ML-DFT-r2SCAN gives trigonal Ru3ScZrMg (P3m1) a shear elastic modulus of 62 GPa.

ML-r2SCAN+rVV10 gives triclinic NaAc2SnTe3At6Au (P-1) a shear elastic modulus of 8.3 GPa.